| formula | space group | functional | remark | highest zone-center phonon frequency [cm⁻¹] |
|---|---|---|---|---|
| Ca$_{3}$In$_{2}$O$_{6}$ | #148 | ML-PBE0 | without LO-TO splitting | 588 |
| CuAgCl$_{2}$ | #186 | ML-r²SCAN | without LO-TO splitting | 268 |
| V$_{2}$W$_{2}$S$_{11}$ | #194 | ML-r²SCAN | without LO-TO splitting | 535 |
| K$_{2}$O | #225 | ML-r2SCANh | without LO-TO splitting | 215 |